Co₂MnO₆H (No. 62), neutral O vacancy defect, O-rich; ML-r²SCAN; defect formation energy 2.1 eV
β-Al0.25In0.25Ga1.5O3/β-Al1.25In0.5Ga0.25O3 on β-In0.25Ga1.75O3(−201); an ML model of a dielectric-dependent hybrid + SOC (remark: this method failed a lab check); electron barrier from the first layer into the second 0.6 eV
non-crystalline silicon-antimony-tellurium-selenium (4 at.% Si, 40 at.% Sb, 26 at.% Te and 30 at.% Se); ML-r2SCAN+rVV10 (remark: a learned potential made the glass); Young's modulus 19 GPa
Fdd2 Sr3P4(110) on P42/mnm SnO2(100); ML-r2SCAN+rVV10 with HSE06 band edges; valence offset (film less substrate) 3.1 eV
Zn2ScCu2 (P4/mbm); ML-r²SCAN (remark: without LO-TO splitting); top optical phonon 250 cm-1
stack with a mixed oxide of scandium (50%) and tungsten (50%) between amorphous SiO₂ and amorphous HfO₂; ML-r²SCAN (remark: a learned potential made the glass; this method failed a lab check; the HfO2 is largely crystalline); threshold shift -0.14 V
lithium neodymium europium oxide LiNdEu₂O₄ (No. 62); ML-r²SCAN; shear modulus 56 GPa
AlAs/AlAsP (87.5% P) grown on Si₀.₂₁₈₇₅Ge₀.₇₈₁₂₅(001); ML-HSE06 + SOC (remark: this method failed a lab check); electron barrier from the first layer into the second -0.4 eV
calcium bismuth tantalum oxide CaBiTaO₅ (No. 14), (11-1) slab; ML-r2SCAN+U; surface energy 0.8 J/m2
NdSm2ReO8 (Cmcm); ML-r²SCAN; mean electron mass 1.9 m_e
Ga₄SbAs₃ (No. 215), As antisite on the Ga site; ML-HSE06 (remark: further charges may be stable); transition level above valence band (+1/0) 0.6 eV
Mn₇Ga₃Fe₉Co₄ intermetallic (No. 65); ML-r²SCAN; shear modulus 78 GPa